Neural-network predictions for materials that may not exist.

Within ML-r²SCAN+rVV10, CaGa2Te4 in P4/nbm (for T = 300 K) is found to have an isotopically pure lattice thermal conductivity of 1.5 W/(m K).
Within ML-DFT-r2SCAN, Be2FeH6 in Fm-3m (for T = 300 K) is found to have an isotopically pure lattice thermal conductivity of 10 W/(m K).
Na2Sc2USe6 in C2/m (at 300 K) was studied in ML-r²SCAN+rVV10, where its isotopically pure lattice thermal conductivity equals 2.3 W/(m K).
Sc4Tl2O9 in C2/m was studied in ML-DFT-r2SCAN, where its mean lattice thermal conductivity with one isotope of each element at 300 K by the Boltzmann equation in r2SCAN equals 4 W/(m K).
ordered Mg0.125Zn0.875Te in F-43m (for T = 300 K) was studied in ML-DFT-r2SCAN, where its isotopically pure lattice thermal conductivity equals 14 W/(m K).
Ca2BeGe2O7 in P-421m (for T = 300 K) was studied in ML-DFT-r2SCAN, where its isotopically pure lattice thermal conductivity equals 2.1 W/(m K).
Within ML-DFT-r2SCAN, Sr-hardystonite (strontium zinc silicate) is found to have a mean lattice thermal conductivity with one isotope of each element at 300 K by the Boltzmann equation in r2SCAN of 2.5 W/(m K).
Within ML-DFT-r2SCAN, Li2HfTiRh2GeSi in R3m (temperature: 300) is found to have a mean lattice thermal conductivity with one isotope of each element at 300 K by the Boltzmann equation in r2SCAN of 11 W/(m K).
Y4MgBeAs2Se5 in P-3m1 was studied in ML-r²SCAN+rVV10, where its mean lattice thermal conductivity with one isotope of each element at 300 K by the Boltzmann equation in r2SCAN equals 4 W/(m K).
Within ML-DFT-r2SCAN, Ga7Se10 in R32 is found to have a mean lattice thermal conductivity with one isotope of each element at 300 K by the Boltzmann equation in r2SCAN of 2.3 W/(m K).
Within ML-r²SCAN+rVV10, bismuth telluride in P21/c (temperature: 300) is found to have a mean lattice thermal conductivity with one isotope of each element at 300 K by the Boltzmann equation in r2SCAN of 0.9 W/(m K).
Within ML-DFT-r2SCAN, Ca5In4Te4S7 in Imm2 is found to have a mean lattice thermal conductivity with one isotope of each element at 300 K by the Boltzmann equation in r2SCAN of 1.6 W/(m K).
Within ML-r²SCAN+rVV10, Cs2Hf2Zr2Se7S2 in P-1 (for T = 300 K) is found to have an isotopically pure lattice thermal conductivity of 1.3 W/(m K).
TlScSiSeS3 in P212121 was studied in ML-DFT-r2SCAN, where its mean lattice thermal conductivity with one isotope of each element at 300 K by the Boltzmann equation in r2SCAN equals 0.6 W/(m K).
BaMgGe2O6 in C2/c was studied in ML-DFT-r2SCAN, where its mean lattice thermal conductivity with one isotope of each element at 300 K by the Boltzmann equation in r2SCAN equals 4 W/(m K).
Within ML-DFT-r2SCAN, skutterudite iridium triarsenide (for T = 300 K) is found to have an isotopically pure lattice thermal conductivity of 23 W/(m K).
Within ML-DFT-r2SCAN, SrBaGa4O8 in Imm2 is found to have a mean lattice thermal conductivity with one isotope of each element at 300 K by the Boltzmann equation in r2SCAN of 1.7 W/(m K).
Within ML-r²SCAN+rVV10, AuAlSe2 in P42/m (at 300 K) is found to have an isotopically pure lattice thermal conductivity of 2.4 W/(m K).
Within ML-DFT-r2SCAN, La2Mg2SiTeS2O8 in Pbcm (at 300 K) is found to have an isotopically pure lattice thermal conductivity of 2.4 W/(m K).
Within ML-r²SCAN+rVV10, ordered Cs2Te0.5S2.5 in P21/m (temperature: 300) is found to have a mean lattice thermal conductivity with one isotope of each element at 300 K by the Boltzmann equation in r2SCAN of 0.4 W/(m K).
Within ML-DFT-r2SCAN, Rb2TeS2 in Immm (for T = 300 K) is found to have an isotopically pure lattice thermal conductivity of 1.0 W/(m K).
Ni3W2O8(TeO3) in C2/m (for T = 300 K) was studied in ML-r²SCAN+U, where its isotopically pure lattice thermal conductivity equals 5 W/(m K).
Within ML-DFT-r2SCAN, NbSb31O48 in P321 (temperature: 300) is found to have a mean lattice thermal conductivity with one isotope of each element at 300 K by the Boltzmann equation in r2SCAN of 1.0 W/(m K).
Fe2Ge3 in P-4c2 (temperature: 300) was studied in ML-DFT-r2SCAN, where its mean lattice thermal conductivity with one isotope of each element at 300 K by the Boltzmann equation in r2SCAN equals 3 W/(m K).
Within ML-r²SCAN+rVV10, CsK4SiP3 in P21/c is found to have a mean lattice thermal conductivity with one isotope of each element at 300 K by the Boltzmann equation in r2SCAN of 0.6 W/(m K).
Within ML-DFT-r2SCAN, Ba2Al(CO3)F5 in P21/c (for T = 300 K) is found to have an isotopically pure lattice thermal conductivity of 1.3 W/(m K).
Within ML-DFT-r2SCAN, GaAu2(SO4)4 in C2/m (at 300 K) is found to have an isotopically pure lattice thermal conductivity of 2.0 W/(m K).
thulium(III) sulfide in P-62m (for T = 300 K) was studied in ML-DFT-r2SCAN, where its isotopically pure lattice thermal conductivity equals 4 W/(m K).
Within ML-DFT-r2SCAN, ordered Mg0.2Zn0.8Se in I-4 (for T = 300 K) is found to have an isotopically pure lattice thermal conductivity of 14 W/(m K).
MgAl2Si6C8 in C2/c (temperature: 300) was studied in ML-DFT-r2SCAN, where its mean lattice thermal conductivity with one isotope of each element at 300 K by the Boltzmann equation in r2SCAN equals 32 W/(m K).
Within ML-r²SCAN+rVV10, Ag2CuPS4 in I-4 (for T = 300 K) is found to have an isotopically pure lattice thermal conductivity of 0.4 W/(m K).
MgAl2Te4 in I-4 (temperature: 300) was studied in ML-DFT-r2SCAN, where its mean lattice thermal conductivity with one isotope of each element at 300 K by the Boltzmann equation in r2SCAN equals 5 W/(m K).